Estimates, from a fitted model

Each compound, then its ML-estimated H_V [GPa]
SrBCuO3 5.3
Pr2Co3Al5 6.1
WTiHf [No. 229] 4.20
As12S 1.94
TaHfZr [No. 229] 2.90
TiNbEr 2.06
Sn5VCuTaNbHf [No. 225] 3.69
Mn0.92Cu0.08TiO3 6.8
YCoNiPt 4.74
Nd2Al9Ni3 7.5